Neural-network predictions for possibly hypothetical materials

crystal, method, shortest interatomic distance across the interface [Å]
"orthorhombic RuAs₂(101)/cubic CoSi₂(110) stack, lattice match 2", ML-r2SCAN+rVV10, 2.32
orthorhombic BaCu₂Se₂(001)/InSe(0001) [P6̄m2] stack, ML-r2SCAN+rVV10, 2.43
tetragonal MoO₂(100)/rhombohedral RbLaO₂(101̄4) stack, ML-r2SCAN+rVV10, 2.66
cubic GaAs(100)/cubic ScF₃(100) stack, ML-r2SCAN+rVV10, 2.04
fcc Pt(111)/cubic CeO₂(110) stack, ML-r2SCAN+rVV10, 2.10
fcc Al(100)/orthorhombic MgB₄(100) stack, ML-r2SCAN+rVV10, 2.23
"tetragonal La₂O₂Te(101)/fcc Cu(111) stack, lattice match 2", ML-r2SCAN+rVV10, 2.44
tetragonal NbP(103)/rhombohedral Bi₃Se₄(0001) stack, ML-r2SCAN+rVV10, 2.60
P42/mnm IrO2(100) on P-3m1 SrMg2As2(10-11), ML-r2SCAN+rVV10, 1.89
Cmce P(010) on R-3m RbErS2(10-11), ML-r2SCAN+rVV10, 3.24
orthorhombic In₄Te₃(100)/PtO(100) [Fm3̄m] stack, ML-r2SCAN+rVV10, 2.32
rhombohedral Ba₃Nb₂O₈(0001)/rhombohedral SbI₃(0001) stack, ML-r2SCAN+rVV10, 3.57
tetragonal InGaSb₂(100) [zincblende (110)]/proustite Ag₃AsS₃(112̄0) stack, ML-r2SCAN+rVV10, 2.47
Pnnm NiSb2(010) on P4/mmm NbIr(110), ML-r2SCAN+rVV10, 2.58
cubic Y₂O₃(110)/cubic CrN(100) stack, ML-r2SCAN+rVV10, 2.00
"hexagonal Hf(101̄1)/cubic Cu₃NbSe₄(110) stack, lattice match 2", ML-r2SCAN+rVV10, 2.56